Estimated by a model fitted to DFT

surrogate HSE06 gives the nearest-neighbour configuration of a single La atom replacing Hf and Se substituting for O in monoclinic HfO2 a binding energy of the pair in charge state +1 of 1.01 eV.
ML-predicted HSE06 predicts that F substituting for Si directly beside an extra N atom between lattice sites in zinc-blende SiGe (an ordered alloy) has a binding energy of the pair in charge state 0 of 1.99 eV.
ML-estimated HSE06 predicts that gallium at a silicon site next to a vacant silicon site in hafnon, HfSiO4 has a pair binding energy at total charge -5 of -1.23 eV.
surrogate HSE06 gives the Ga_Al-Te_O complex in α-Al2O3 [R-3c] a reaction energy gain for Ga_Al(0) + Te_O(+3) → Ga_Al–Te_O(+3) of 0.5 eV.
surrogate HSE06 gives the first-neighbour pair formed by Ge on the Al sublattice and the Sb_Al substitutional defect in w-AlN a binding energy for all-neutral constituents of 0.8 eV.
ML-estimated HSE06 gives the Cu_i defect and Nb occupying one Si site on neighbouring sites in 4H-SiC a pair binding energy for a Fermi level at mid-gap of 0.46 eV.
surrogate HSE06 gives Nb on the Ge sublattice and Ta substituting for Ge on neighbouring sites in hexagonal GeO2 a pair binding energy at total charge +2 of -0.44 eV.
estimated HSE06 predicts that Cd on Ga's site next to W on Ga's site in wurtzite GaN has a binding energy (positive if they attract) (Fermi level at mid-gap) of 1.15 eV.
surrogate HSE06 predicts that F on O's site next to Nb on Mg's site in rock-salt MgO has a binding energy (positive if they attract) (F_O(+1) + Nb_Mg(0) + e⁻ → F_O–Nb_Mg(0)) of 0.64 eV.
ML-estimated HSE06 predicts that the Ni_i defect immediately neighbouring one Co atom in an interstitial position in diamond cubic Si [Fd-3m] has a complex binding energy with E_F at the conduction band's bottom of 0.18 eV.
ML-estimated HSE06 gives Se at a site normally held by O as a nearest neighbour of Be at a site normally held by Y in C-type Y2O3 a binding energy associated with Be_Y(-1) + Se_O(0) → Be_Y–Se_O(-1) of 1.33 eV.
surrogate HSE06 predicts that Mn on Sn's site next to Nb on Sn's site in litharge-type SnO has a E_B (neutral) of 0.45 eV.
ML-estimated HSE06 gives a complex of a S atom occupying an O site and a H atom at an interstitial site in orthorhombic Si2N2O a reaction energy gain for S_O(0) + H_i(-1) → S_O–H_i(-1) of 0.53 eV.
ML-predicted HSE06 gives the C_Hf substitutional defect adjacent to the Cu-on-Hf substitution in HfZrO4 [Pc] (an ordered alloy) a binding energy (positive if they attract) (C_Hf(+1) + Cu_Hf(-1) → C_Hf–Cu_Hf(0)) of 1.33 eV.
ML-HSE06 predicts that Be on In's site next to Mo on In's site in bixbyite In2O3 [Ia-3] has a binding energy (positive if they attract) (Be_In(-1) + Mo_In(+2) → Be_In–Mo_In(+1)) of 1.04 eV.
ML-HSE06 gives a complex of As at an O site and Be at a Ti site in rutile TiO2 a binding energy associated with As_O(+7) + Be_Ti(-2) → As_O–Be_Ti(+5) of 2.56 eV.
estimated HSE06 predicts that In in place of one Ga atom paired with interstitial Cr in zinc-blende GaP has a binding energy evaluated at the valence band's top of 0.08 eV.
ML-estimated HSE06 gives the nearest-neighbour pair of a single Li interstitial and P substituting for Si in α-quartz SiO2 a charge-neutral pair binding energy of 3.88 eV.
estimated HSE06 gives Si substituting for Ga immediately neighbouring Re on the Ga sublattice in beta-Ga2O3 a stabilization energy of the pair in Re_Ga(+3) + Si_Ga(+1) → Re_Ga–Si_Ga(+4) of -0.91 eV.
ML-estimated HSE06 gives the nearest-neighbour configuration of Se at a site normally held by W and the Nb_W substitutional defect in bulk 2H-WSe2 a binding energy when E_F lies at the conduction band's bottom of -0.42 eV.
surrogate HSE06 gives a complex of a vacancy on the W sublattice and Mg occupying one W site at nearest-neighbour separation in 2H-WS2 a binding energy with the Fermi level at the valence band's top of 2.05 eV.
ML-predicted HSE06 gives Sn on Zn's site next to interstitial C in wurtzite ZnO a stabilization energy of the pair in Sn_Zn(+2) + C_i(0) → Sn_Zn–C_i(+2) of 0.25 eV.
ML-predicted HSE06 gives the 1NN complex of Cu substituting for Sc with one Si atom in place of a host O atom in bixbyite Sc2O3 a binding energy (positive if they attract) (Cu_Sc(-2) + Si_O(-2) → Cu_Sc–Si_O(-4)) of 0.17 eV.
ML-predicted HSE06 predicts that barium substituting for tin next to substitutional tantalum on the tin sublattice in rutile SnO2 [P42/mnm] has a binding energy (positive if they attract) (Ba_Sn(0) + Ta_Sn(+1) → Ba_Sn–Ta_Sn(+1)) of 0.63 eV.
ML-estimated HSE06 gives Sc occupying one Ga site in the first coordination shell of the H interstitial in zinc-blende GaAs a neutral-state association energy of 0.25 eV.
surrogate HSE06 gives the P-on-C substitution adjacent to a single Li interstitial in cubic diamond (C) a binding energy for E_F pinned at the valence band's top of -1.1 eV.
ML-HSE06 gives Cl on the O site paired with Si replacing a Cu atom in cuprite Cu2O a binding energy (attraction positive) for Cl_O(0) + Si_Cu(+1) → Cl_O–Si_Cu(+1) of 0.08 eV.
ML-predicted HSE06 predicts that B on Si's site next to S on N's site in β-Si3N4 has a binding energy (Fermi level at the conduction band's bottom) of -0.14 eV.
ML-predicted HSE06 gives Sb on Zn's site next to Ti on Zn's site in ZnTe [F-43m] a binding energy with pair and constituents neutral of 0.21 eV.
ML-estimated HSE06 gives Nb on the La site paired with a H_i interstitial in rhombohedral LaAlO3 a E_B (neutral) of 2.05 eV.
estimated HSE06 gives a Ca vacancy beside Be on the Ca site in fluorite CaF2 a binding energy when E_F lies at the conduction band's bottom of -0.98 eV.
ML-predicted HSE06 gives the N_Ge-Sr_Ge pair in germanium a pair binding energy at total charge 0 of 2.21 eV.